Machine-learning estimates for materials that may not exist (not calculations):

[ML-r²SCAN+rVV10] K2S5 in Cc: mean phonon frequency = 187 cm-1
[ML-r²SCAN] TaY2KO6 in P21/c: mean phonon frequency = 325 cm-1
[ML-r²SCAN] Sr4Mg3O7 in Immm: mean phonon frequency = 292 cm-1
[ML-r²SCAN+rVV10] LiAlTe2 in I-42d: mean phonon frequency = 192 cm-1
[ML-r²SCAN+rVV10] AgP2N2H4S in P-1: mean phonon frequency = 900 cm-1
[ML-r²SCAN] Mn7ZnN2 in P4/mmm: mean phonon frequency = 261 cm-1
[ML-r²SCAN+rVV10] PbRbCS4 in Pnma: mean phonon frequency = 246 cm-1
[ML-r²SCAN+U] W2Mn2InSr3O12 in P1: mean phonon frequency = 310 cm-1
[ML-r²SCAN] LaCuZnAs2 in P3m1: mean phonon frequency = 133 cm-1
[ML-r²SCAN] UCuSr2O6 in R3c: mean phonon frequency = 276 cm-1
[ML-r²SCAN] BaZnCO3F2 in Pbcm: mean phonon frequency = 419 cm-1
[ML-r²SCAN+rVV10] TaF5 in Pnma: mean phonon frequency = 301 cm-1